Surrogate-model predictions

ML-HSE06 run on monoclinic HfO2, B in place of one Hf atom next to Sn on the Hf site finished: binding energy of the -3 complex = 0.54 eV